Estimates for ideal, clean interfaces

ML-r2SCAN+rVV10 predicts that tetragonal Pt$_{2}$Si(100) covered by D03 Fe$_{3}$Si(100) has an ideal work of separation of 3.9 J/m^2.
ML-r2SCAN+rVV10 predicts that tetragonal AgAuF$_{4}$(112) covered by rhombohedral RbHoS$_{2}$(0001) has an ideal work of separation of 0.8 J/m^2.